Estimates from a network trained on simulations (not first-principles results)

Task: estimate the ML-r2SCAN result for OsSi2S2 (P21/c).
Answer: shear modulus 102 GPa

Q: What does ML-r2SCAN give for Ir6Pb5B2 (P-62m)?
A: The shear modulus is 52 GPa.

Q: What does ML-r²SCAN+rVV10 give for SnGeSO<sub>3</sub> (#82)?
A: The shear modulus is 12.6 GPa.

Task: estimate the ML-r2SCAN result for TbPdMg (#62).
Answer: shear modulus 23.6 GPa